Within ML-r²SCAN, LaGd$_2$InTe$_6$ [Pc] is found to have an electron effective mass of 0.82 m_e.
Al on Ge's site in Ag2ZnGeS4 [I-4] (in the growth that favours it most) was studied in ML-r2SCAN with HSE06 band edges (remark: further charges may be stable), where its formation energy with the Fermi level at midgap equals 0.18 eV.
Within ML-r2SCAN+rVV10, non-crystalline Ta$_{0.52}$La$_{0.48}$O$_{2.02}$ (remark: a learned potential made the glass) is found to have a density (d) of 7.25 g/cm^3.
Within ML-r2SCAN+rVV10, non-crystalline Ge-Si (30 at.% Si, balance Ge) (remark: a learned potential made the glass) is found to have a Young's modulus E of 90 GPa.
P41212 SiO2(101) on R-3m Bi2GeTe4(0001) was studied in ML-r2SCAN+rVV10 (remark: this method failed a lab check), where its work per unit area to separate the interface into two free surfaces equals 0.74 J/m2.
Within ML-r²SCAN, Dy2Al4Ga2Ag2Ir3 [P-1] is found to have an ω$_p$ of 3.87 eV.
Within ML-r2SCAN+rVV10 with HSE06 band edges, PtSe$_2$ monolayer in contact with TiC(100) (remark: this method failed a lab check) is found to have a Schottky barrier Φ$_n$ of 0.65 eV.
Within ML-r2SCAN with HSE06 band edges, C incorporated on the As sublattice in FeAs$_2$ (iron diarsenide) [Pnnm] (in the growth limit that most favours this defect) (remark: further charges may be stable) is found to have a formation energy with the Fermi level at midgap of 3.44 eV.
Within ML-r2SCAN+rVV10, non-crystalline Ta$_{0.53}$Al$_{0.19}$Hf$_{0.15}$Sr$_{0.13}$O$_{2.04}$ (remark: a learned potential made the glass) is found to have a Young's modulus E of 98 GPa.
BiCu$_6$Se$_6$ [Ama2] was studied in ML-r²SCAN, where its shear modulus G equals 17.5 GPa.
Within an ML model of a dielectric-dependent hybrid with spin–orbit coupling, the SrSnO$_3$/LaScO$_3$ interface grown on CaZrO$_3$(001) (remark: this method failed a lab check) is found to have a band offset VBM(SrSnO$_3$) − VBM(LaScO$_3$) of -0.75 eV.
Within ML-HSE06, an O self-interstitial in V$_2$MoO$_8$ [P1] (remark: further charges may be stable) is found to have a transition level ε(+1/0) measured from the VBM of 1.77 eV.
amorphous Rh55Si23Ta22 oxide was studied in an ML model of a learned potential, where its mass per unit volume equals 4.57 g/cm^3.
Al0.75Ga0.25P/GaAs0.8125P0.1875 on GaP(110) was studied in ML-HSE06 with spin–orbit coupling (remark: this method failed a lab check), where its band offset VBM(Al$_{0.75}$Ga$_{0.25}$P) − VBM(GaAs$_{0.8125}$P$_{0.1875}$) equals -1.10 eV.
Within ML-r²SCAN, crystalline Hf$_3$MoN$_4$ deposited on a-ZrO$_2$, with 2 O/nm² at the interface (remark: a learned potential made the glass) is found to have an unrelaxed W$_{sep}$ of 4.79 J/m2.
Within ML-r2SCAN+rVV10, Cu$_3$AlP$_2$ [Pna2$_1$] is found to have a formation energy of -0.22 eV atom⁻¹.
CsTaAs$_2$ [I$\bar{4}$2d] was studied in ML-GW (G₀W₀@r2SCAN), where its estimated bandgap equals 1.29 eV.
Within ML-r²SCAN, MgTiV$_2$Ge$_2$ [I4mm] is found to have a shear modulus G of 55 GPa.
Within ML-r²SCAN, Sb-doped Ta at 600 K is found to have a grain-boundary segregation free energy ΔG$_{seg}$ of -0.72 eV.
BScO$_3$ [Pnma] was studied in ML-r2SCAN+U, with HSE06's ε∞, where its static relative permittivity equals 12.3.
SrNiP$_4$N$_3$ [P6$_3$/mmc] was studied in ML-PBEsol, where its bulk modulus equals 95 GPa.
non-crystalline Si$_{0.74}$Al$_{0.19}$Sc$_{0.07}$O$_{1.87}$ was studied in ML-r²SCAN (remark: a learned potential made the glass), where its form. energy equals -2.99 eV atom⁻¹.
Within ML-r2SCAN+rVV10, the (001) surface plane of P$_2$O$_3$F$_4$ (difluorophosphoric anhydride) [Cmcm] is found to have a specific surface energy of 0.10 J/m2.
Within ML-r²SCAN, Sr$_2$Ca$_3$Pt$_2$ [C2/m] is found to have a shear modulus G of 15.8 GPa.